* Ga₀.₃₇₅In₀.₆₂₅As/In₀.₇₅Ga₀.₂₅As₀.₃₁₂₅P₀.₆₈₇₅ heterojunction on Al₀.₈₇₅Ga₀.₁₂₅P₀.₆₈₇₅Sb₀.₃₁₂₅(110): ML-HSE06 + spin-orbit coupling (remark: this method failed a lab check) Ev(In₀.₆₂₅Ga₀.₃₇₅As) - Ev(In₀.₇₅Ga₀.₂₅As₀.₃₁₂₅P₀.₆₈₇₅) 0.37 eV
* Ge₀.₄₃₇₅Si₀.₅₆₂₅/Sn₀.₀₉₃₇₅Ge₀.₉₀₆₂₅ heterojunction on Si₀.₂₅Ge₀.₇₅(001): ML-HSE06 + spin-orbit coupling (remark: this method failed a lab check) Ev(Si₀.₅₆₂₅Ge₀.₄₃₇₅) - Ev(Ge₀.₉₀₆₂₅Sn₀.₀₉₃₇₅) -0.66 eV
* GaN/In0.1875Al0.125Ga0.6875N on GaN(0001): ML-HSE06 + spin-orbit coupling (remark: this method failed a lab check) Ev(GaN) - Ev(In₀.₁₈₇₅Al₀.₁₂₅Ga₀.₆₈₇₅N) -0.14 eV
* Al₀.₄₃₇₅In₀.₅₆₂₅As/In₀.₆₂₅Al₀.₃₇₅As₀.₅Sb₀.₅ heterojunction on InAs(001): ML-HSE06 + spin-orbit coupling (remark: this method failed a lab check) Ev(In₀.₅₆₂₅Al₀.₄₃₇₅As) - Ev(In₀.₆₂₅Al₀.₃₇₅As₀.₅Sb₀.₅) -0.35 eV
* ZnSe₀.₆₈₇₅S₀.₃₁₂₅/ZnS₀.₂₅Se₀.₀₆₂₅Te₀.₆₈₇₅ heterojunction on Zn₀.₄₃₇₅Mg₀.₅₆₂₅Se(001): ML-HSE06 + spin-orbit coupling (remark: this method failed a lab check) Ev(ZnS₀.₃₁₂₅Se₀.₆₈₇₅) - Ev(ZnS₀.₂₅Se₀.₀₆₂₅Te₀.₆₈₇₅) -0.75 eV
* InAs/Al₀.₇₅Ga₀.₂₅As₀.₅Sb₀.₅ heterojunction on In₀.₇₅Al₀.₂₅As(001): ML-HSE06 + spin-orbit coupling (remark: this method failed a lab check) Ev(InAs) - Ev(Al₀.₇₅Ga₀.₂₅As₀.₅Sb₀.₅) 0.00 eV
* ZnTe₀.₆₂₅S₀.₃₇₅/Ga₀.₉₃₇₅In₀.₀₆₂₅As heterojunction on InAs(110): ML-HSE06 + spin-orbit coupling (remark: this method failed a lab check) Ev(ZnS₀.₃₇₅Te₀.₆₂₅) - Ev(In₀.₀₆₂₅Ga₀.₉₃₇₅As) -0.47 eV
* Ge₀.₁₈₇₅Si₀.₈₁₂₅/Al₀.₆₈₇₅Ga₀.₃₁₂₅As₀.₈₁₂₅Sb₀.₁₈₇₅ heterojunction on GaAs(001): ML-HSE06 + spin-orbit coupling (remark: this method failed a lab check) Ev(Si₀.₈₁₂₅Ge₀.₁₈₇₅) - Ev(Al₀.₆₈₇₅Ga₀.₃₁₂₅As₀.₈₁₂₅Sb₀.₁₈₇₅) 0.04 eV
* Al₀.₁₂₅Ga₀.₈₇₅As₀.₉₃₇₅P₀.₀₆₂₅/GaAs heterojunction on In₀.₄₃₇₅Al₀.₅₆₂₅P(001): ML-HSE06 + spin-orbit coupling (remark: this method failed a lab check) Ev(Al₀.₁₂₅Ga₀.₈₇₅As₀.₉₃₇₅P₀.₀₆₂₅) - Ev(GaAs) -0.10 eV
* ZnTe/AlSb₀.₉₃₇₅As₀.₀₆₂₅ heterojunction on InP(001): ML-HSE06 + spin-orbit coupling (remark: this method failed a lab check) Ev(ZnTe) - Ev(AlAs₀.₀₆₂₅Sb₀.₉₃₇₅) -0.38 eV
* In₀.₁₂₅Al₀.₈₇₅As₀.₀₆₂₅P₀.₉₃₇₅/Ga₀.₅₆₂₅Al₀.₄₃₇₅As heterojunction on InAs(001): ML-HSE06 + spin-orbit coupling (remark: this method failed a lab check) Ev(In₀.₁₂₅Al₀.₈₇₅As₀.₀₆₂₅P₀.₉₃₇₅) - Ev(Al₀.₄₃₇₅Ga₀.₅₆₂₅As) -0.42 eV
* In₀.₆₂₅Ga₀.₃₇₅As₀.₇₅P₀.₂₅/Al₀.₃₇₅In₀.₆₂₅P heterojunction on In₀.₁₂₅Al₀.₈₇₅Sb(001): ML-HSE06 + spin-orbit coupling (remark: this method failed a lab check) Ev(In₀.₆₂₅Ga₀.₃₇₅As₀.₇₅P₀.₂₅) - Ev(In₀.₆₂₅Al₀.₃₇₅P) 0.34 eV